Machine-learning estimates for known or invented materials

ML-r²SCAN+rVV10 shifted to the HSE06 gap run on Y(HSeO3)(SeO3) [Pca21] finished: onset of direct absorption at 1 per μm = 5.77 eV
ML-r²SCAN+U shifted to the HSE06 gap run on HfCrCa2O6 [P2_1/c, No. 14] finished: onset of direct absorption at 1 per μm = 2.41 eV
ML-r²SCAN+rVV10 shifted to the HSE06 gap run on C14F8Cl2 [P-1] finished: onset of direct absorption at 1 per μm = 3.21 eV
ML-r²SCAN+rVV10 shifted to the HSE06 gap run on YPTe2S2 [P-1] finished: onset of direct absorption at 1 per μm = 1.75 eV
ML-r²SCAN+rVV10 shifted to the HSE06 gap run on As2TeSeI2 [Pm, No. 6] finished: onset of direct absorption at 1 per μm = 1.61 eV
ML-r²SCAN+rVV10 shifted to the HSE06 gap run on SnBr3 [C2/m] finished: onset of direct absorption at 1 per μm = 2.71 eV
ML-r²SCAN shifted to the HSE06 gap run on Cu2Li2Ge4O11 [P-1, No. 2] finished: onset of direct absorption at 1 per μm = 4.30 eV
ML-r²SCAN+rVV10 shifted to the HSE06 gap run on C8H24Sm2O20P4 [P-1] finished: onset of direct absorption at 1 per μm = 6.30 eV
ML-r²SCAN+rVV10 shifted to the HSE06 gap run on Zr2O6C [R-3m, No. 166] finished: onset of direct absorption at 1 per μm = 5.58 eV
ML-r²SCAN+U+rVV10 shifted to the HSE06 gap run on PuSrNaCl6 [P-31c, No. 163] finished: onset of direct absorption at 1 per μm = 5.42 eV
ML-r²SCAN shifted to the HSE06 gap run on CrAlGa2S6 [C2/c, No. 15] finished: onset of direct absorption at 1 per μm = 2.52 eV
ML-r²SCAN+rVV10 shifted to the HSE06 gap run on Bi6Sn3Ba10K3Sb3 [R-3, No. 148] finished: onset of direct absorption at 1 per μm = 1.19 eV
ML-r²SCAN+U shifted to the HSE06 gap run on Bi8Co3Mn3O20 [C2/c, No. 15] finished: onset of direct absorption at 1 per μm = 2.26 eV
ML-r²SCAN shifted to the HSE06 gap run on AlYCaO4 [Aem2, No. 39] finished: onset of direct absorption at 1 per μm = 6.30 eV
ML-r²SCAN+rVV10 shifted to the HSE06 gap run on Tl2TeBr4Cl2 [I4/mmm, No. 139] finished: onset of direct absorption at 1 per μm = 3.01 eV
ML-r²SCAN shifted to the HSE06 gap run on Pd2In2O5 [C2/m, No. 12] finished: onset of direct absorption at 1 per μm = 2.47 eV